# Values estimated by a neural network for known or invented materials (not simulated directly)

compound, space group, functional, remark, predicted bandgap [eV]
LaAs₁₈P₂IrOs₇, Pm, ML-DFT-HSE06, -, 0.84
Fr₂Sn(PO₄)₂, P3̄, ML-DFT-HSE06, -, 5.55
TiPb₆O₈, I4̄, ML-DFT-HSE06, -, 3.15
YSc₂Sb₁₅O₂₇, F4̄3m, ML-DFT-HSE06, -, 3.72
TlYNiCl₆, P312, ML-DFT-HSE06, -, 3.89
AuNiTe₄, P2/m, ML-DFT-HSE06, -, 0.00
NaY₂TaO₆, P2₁/c, ML-DFT-HSE06, -, 5.92
arsenic(V) oxide (As₂O₅), C2/c, ML-GW (G0W0@r2SCAN), -, 4.14
Sr₄Hf₃ZrN₈, I4₁/amd, ML-DFT-HSE06, -, 1.16
HgIn2Se3, Pmma, ML-DD-r2SCANH with spin-orbit coupling, -, 1.16
K₂BaAsP, I4mm, ML-DFT-HSE06, -, 0.92
LaTaSe4, I41/amd, ML-DFT-HSE06, -, 1.94
ZnSb₂, P3̄m1, ML-DFT-HSE06, -, 0.00
La₆Sn₃TeSe₂, C2/m, ML-DFT-HSE06, -, 0.00
NaYbSiMoO₆, Pnma, ML-DD-r2SCANH with spin-orbit coupling, -, 1.84
NdYH₆O₆, P6₃/m, ML-DFT-HSE06, 4f levels left out, 5.79